Estimates, from a fitted model

For each compound: ML-estimated Debye characteristic temperature [K]; ML-estimated total thermal conductivity [W m⁻¹ K⁻¹]; ML-estimated volume per atom [Å³]; ML-estimated incompressibility [gigapascals]; ML-estimated formation enthalpy [eV/atom]
PdBaP = 240 12 24.0 73 -1.08
CeSnPt2 = 200 14 21.0 123 -0.97
Ag$_4$Al$_3$Sc$_2$ = 310 39 17.74 95 -0.35
GdNi10Mo2 = 390 18 12.72 190 -0.17
ZnNb$_2$Sr$_3$O$_9$ (P-3m1, #164) = 400 2.2 12.86 145 -3.05
Os$_2$Ni = 440 54 13.05 323 0.08
PtNiMn$_2$ = 360 53 13.50 161 -0.37
Mn2Ni3F10 = 430 5.0 11.83 103 -2.56
Sr$_5$Ag$_2$As$_8$Ni$_6$ = 240 13 20.2 62 -0.69
TiRbSe$_2$O$_8$ = 310 1.9 15.43 31.0 -1.65
DyNaSe$_2$ = 250 2.6 25.5 41.5 -1.92
Bi$_4$AgKTe$_6$Se = 150 0.55 32.6 33.9 -0.31
Ir$_4$Co$_3$LaO$_{12}$ = 390 4.9 10.85 228 -1.37
CsSmSnS4 (P212121) = 190 0.8 29.4 23.0 -1.48
SnErAl = 290 21 22.6 72 -0.59
Ba0.2824K0.0246H0.692Ti1.01S2.95 = 270 0.80 20.0 36.0 -1.25
P$_{14}$Pd$_3$ = 400 10 17.69 87 -0.28
Ti2Co0.97Pt0.03 = 380 9 14.55 141 -0.30
NaFe$_{0.6}$Cu$_{0.4}$As = 260 2.9 19.43 42.0 -0.39
FeBaAsO = 280 3.6 20.2 64 -1.63
Mo3Ge2 = 480 10 14.99 224 -0.17
Mo$_3$Rh$_2$C = 420 12 13.10 305 -0.13
Ba$_{0.1}$Rb$_{0.9}$SbO$_3$ = 360 2.4 16.26 79 -1.92
Mg$_2$SO$_4$ = 510 3.5 12.67 64 -2.42
PdYB = 300 17 16.02 132 -0.70
PtVLaO = 250 3.8 16.94 127 -1.87
Yb$_2$Si$_5$Ru$_3$ = 340 4.6 15.97 156 -0.77
AlGd$_3$ = 200 7.2 28.2 46.9 -0.31
Ti$_3$AgSe$_6$ = 210 1.3 21.5 51 -1.07
CaPb0.8Sn0.2 = 180 13 30.4 36.2 -0.64
Mg$_{0.97}$Li$_{0.03}$ = 400 110 23.3 34.8 -0.02
LaB = 300 19 20.8 64 -0.38